Machine-learning estimates, not calculations

diamond cubic Si (No. 227), Bi-Li pair (Bi_Si–Li_i)
functional: estimated HSE06
binding energy Eb for n-type limit, EF = Ec (energy released on pairing): 0.18 eV

o-HfO2 (No. 29), Na-vacancy pair (Na_Hf–V_Hf)
functional: surrogate HSE06
binding energy Eb for neutral pair from neutral constituents (energy released on pairing): 1.53 eV

zinc-blende AlAs (F-43m), Hf on Al's site next to Lu on Al's site
functional: estimated HSE06
binding energy Eb for Hf_Al^• + Lu_Al^× ⇌ (Hf_Al-Lu_Al)^• (energy released on pairing): 0.05 eV

ZnTe (No. 216), interstitial C diffusion, zinc-blende, charge state -1
functional: surrogate HSE06
migration barrier: 0.77 eV

bixbyite In2O3, Zn-Be pair (Zn_In–Be_i)
functional: ML-HSE06
binding energy Eb for Zn_In′ + Be_i^•• ⇌ (Zn_In-Be_i)^• (energy released on pairing): 1.46 eV

alpha-Al2O3 (R-3c), Ca on Al's site next to Nb on Al's site
functional: ML-HSE06
binding energy Eb for Ca_Al′ + Nb_Al′′ ⇌ (Ca_Al-Nb_Al)′′′ (energy released on pairing): -0.47 eV

BN (F-43m), S on N's site next to Sn on B's site
functional: surrogate HSE06
binding energy Eb for neutral pair from neutral constituents (energy released on pairing): 1.9 eV

zinc-blende InP (F-43m), Ti on In's site next to interstitial Na
functional: ML-estimated HSE06
binding energy Eb for n-type limit, EF = Ec (energy released on pairing): 0.06 eV

3C-GaP, Ag-Be pair (Ag_Ga–Be_Ga)
functional: ML-estimated HSE06
remark: shallow levels aren't counted
(2−/3−) level relative to the valence band maximum: 1.27 eV

wurtzite AlN, In-vacancy pair (In_Al–V_N)
functional: ML-HSE06
binding energy Eb for neutral pair from neutral constituents (energy released on pairing): 1.17 eV

α-quartz SiO2 (P3221), Al on Si's site next to Si on O's site
functional: ML-predicted HSE06
binding energy Eb for Al_Si^× + Si_O^••• ⇌ (Al_Si-Si_O)^••• (energy released on pairing): 5.37 eV

4H-SiC, N-K pair (N_C–K_i)
functional: estimated HSE06
binding energy Eb for N_C^• + K_i^• + 2 e⁻ ⇌ (N_C-K_i)^× (energy released on pairing): 0.43 eV

monoclinic ZrO2 (P21/c), C on Zr's site next to interstitial vanadium (V, which isn't a vacancy)
functional: surrogate HSE06
remark: shallow levels aren't counted
(3+/2+) level's depth below the conduction band minimum: 2.64 eV

ordered Hf0.5Zr0.5O2 (No. 7), N-S pair (N_O–S_O), long-range-ordered alloy
functional: estimated HSE06
binding energy Eb for N_O′ + S_O^•• ⇌ (N_O-S_O)^• (energy released on pairing): 1.69 eV

SnO2 (No. 136), interstitial Cr diffusion, rutile, charge state +6
functional: surrogate r2SCAN
migration barrier: 1.16 eV

C (No. 227), migration of the La_C–V_C pair, diamond-cubic, charge state -2
functional: ML-estimated r2SCAN
migration barrier: 8.98 eV

rhombohedral LaAlO3 (R-3c), C on O's site next to Mo on La's site
functional: ML-predicted HSE06
binding energy Eb for C_O′ + Mo_La^× ⇌ (C_O-Mo_La)′ (energy released on pairing): 1.65 eV

diamond-cubic Ge (No. 227), Bi-Te pair (Bi_Ge–Te_Ge)
functional: ML-predicted HSE06
binding energy Eb for n-type limit, EF = Ec (energy released on pairing): 0.33 eV

tungstenite (WS2) (No. 194), Ca-K pair (Ca_W–K_W)
functional: ML-predicted HSE06
binding energy Eb for Ca_W^× + K_W^× ⇌ (Ca_W-K_W)^× (energy released on pairing): 2.29 eV

monoclinic Ga2O3, F-Sb pair (F_O–Sb_Ga)
functional: ML-predicted HSE06
binding energy Eb for F_O^• + Sb_Ga^× ⇌ (F_O-Sb_Ga)^• (energy released on pairing): 0.44 eV

wurtzite GaN (No. 186), Sr-vacancy pair (Sr_Ga–V_Ga)
functional: ML-HSE06
binding energy Eb for neutral pair from neutral constituents (energy released on pairing): 2.37 eV

β-Si3N4, C-Mn pair (C_N–Mn_i)
functional: estimated HSE06
binding energy Eb for p-type limit, EF = Ev (energy released on pairing): 0.43 eV

GaSb (No. 216), migration of the Sr_Ga–V_Ga pair, zinc-blende, charge state +2
functional: surrogate r2SCAN
migration barrier: 2.02 eV

hexagonal La2O3 (P-3m1), F on O's site next to Sr on La's site
functional: surrogate HSE06
remark: shallow levels aren't counted
(0/2−) level relative to the valence band maximum: 5.11 eV

tetragonal SrTiO3, Ga-Zr pair (Ga_Sr–Zr_Ti)
functional: ML-predicted HSE06
binding energy Eb for Ga_Sr′ + Zr_Ti^× ⇌ (Ga_Sr-Zr_Ti)′ (energy released on pairing): -0.01 eV

CdTe (No. 216), interstitial Sn diffusion, zinc-blende, charge state +4
functional: surrogate HSE06
migration barrier: 1.27 eV

cubic Y2O3, Cd-Mg pair (Cd_Y–Mg_Y)
functional: surrogate HSE06
binding energy Eb for Cd_Y^× + Mg_Y^× ⇌ (Cd_Y-Mg_Y)^× (energy released on pairing): 0.86 eV

Si2N2O (No. 36), N-vacancy pair (N_O–V_N)
functional: ML-estimated HSE06
remark: shallow levels aren't counted
(0/−) level's depth below the conduction band minimum: 2.65 eV

CaF2 (No. 225), migration of the K_Ca–V_Ca pair, fluorite-type, charge state -3
functional: ML-estimated HSE06
migration barrier: 2.35 eV

ZB GaAs, B-Sc pair (B_Ga–Sc_Ga)
functional: surrogate HSE06
binding energy Eb for B_Ga^× + Sc_Ga^× ⇌ (B_Ga-Sc_Ga)^× (energy released on pairing): 0.06 eV

Cu2O (No. 224), interstitial W diffusion, cuprite, charge state +6
functional: estimated r2SCAN
migration barrier: 1.54 eV

zinc-blende Si0.5Ge0.5 (No. 216), B-Sn pair (B_Si–Sn_Si), long-range-ordered alloy
functional: surrogate HSE06
binding energy Eb for n-type limit, EF = Ec (energy released on pairing): 0.09 eV